Formula & Symmetry & System & Functional & Remark & Result \\
\hline
rhombohedral C & R$\bar{3}$m & isolated Ru impurity & ML-r2SCAN+rVV10 & - & impurity solution energy relative to its pure element 5.0 eV \\
Ba$_{0.5}$Ca$_{0.5}$HfO$_{3}$/NaSbO$_{3}$, pseudomorphic on YScO$_{3}$(001) & - & - & an ML model of a dielectric-dependent hybrid + SOC & this method failed a lab check & ΔE$_{v}$ (Ba$_{0.5}$Ca$_{0.5}$HfO$_{3}$ relative to NaSbO$_{3}$) 0.3 eV \\
amorphous Co67B18Fe9Ti6 & - & - & ML-r²SCAN & a learned potential made the glass & formation energy per atom (E$_{form}$) 0.0 eV atom⁻¹ \\
(100) monoclinic HfTi$_{4}$Sb surface & C2/c & - & ML-r²SCAN & - & H adsorption energy (r2SCAN) -1.3 eV \\
tetragonal ordered Mg$_{0.5}$Zn$_{0.5}$O & P4/nmm & $\mathrm{O_{i}}$ & ML-r2SCAN with HSE06 band edges & further charges may be stable & (0/+) charge transition level above the VBM 0.5 eV \\
Os(0001)/BeAl$_{2}$O$_{4}$(101) (olivine structure) interface & - & - & ML-r2SCAN+rVV10 with HSE06 band edges & - & n-type SBH 4.8 eV \\
Li5Si4Ni5Bi2 & Pmm2 & (100) surface & ML-RPBE & - & E$_{ads}$(S) from RPBE -1.6 eV \\
monoclinic Sc$_{3}$PdFIn$_{3}$ & C2/m & - & ML-r²SCAN & - & predicted energy gap 0.0 eV \\
In(101)/AgScO$_{2}$(0001) interface & - & - & ML-r2SCAN+rVV10 with HSE06 band edges & this method failed a lab check & n-type SBH 1.7 eV \\
HfO$_{2}$(011) (Pbca) on top of Sr$_{2}$NI(11$\bar{2}$0), lattice match 2 & - & - & ML-r2SCAN+rVV10 with HSE06 band edges & - & ΔE$_{v}$ (HfO$_{2}$ relative to Sr$_{2}$NI) -2.9 eV \\
monoclinic BeBSiN$_{3}$ & P2$_{1}$ & - & ML-r²SCAN & - & compression modulus 265 GPa \\
monoclinic Na$_{2}$Y$_{2}$NpS$_{6}$ & C2/m & - & ML-r2SCAN+rVV10 & - & effective mass of electrons 6 m_0 \\
CaHfO$_{3}$/SrSnO$_{3}$, pseudomorphic on BaHf$_{0.25}$Ti$_{0.75}$O$_{3}$(001) & - & - & an ML model of a dielectric-dependent hybrid + SOC & this method failed a lab check & ΔE$_{c}$ (SrSnO$_{3}$ relative to CaHfO$_{3}$) -2.6 eV \\
tetragonal CuAlSe$_{2}$ & I$\bar{4}$2d & $\mathrm{Se_{Al}}$ & ML-r2SCAN with HSE06 band edges & further charges may be stable & (0/+) charge transition level above the VBM 0.5 eV \\
monoclinic Ra$_{3}$AlN$_{3}$ & P2$_{1}$/c & - & ML-r²SCAN & - & shear elastic modulus 18 GPa \\
amorphous Ti64Co23Si13 & - & - & ML-r²SCAN & a learned potential made the glass; the modulus is about 15% above a fully relaxed glass's & Young's modulus (Y) 125 GPa \\